Learned estimates of DFT results for real and hypothetical materials

With ML-r2SCAN, we obtain for the (Ir_Y + Y_Ir) defect complex in hexagonal YIr2 in P63/mmc (charge: 0) an energy to exchange two nearby atoms of 4.31 eV. Calculations on cubic HfPdAgIn in F-43m with ML-r2SCAN yield a plasma frequency of 4.39 eV. With ML-r2SCAN with HSE06 band edges, we obtain for Nb3Os on InAlAs2(001) (remark: this method failed a lab check) an electron barrier of 0.55 eV. With ML-r2SCAN, we obtain for the Ca/AlSb (110) contact an interface energy of -2.24 J/m².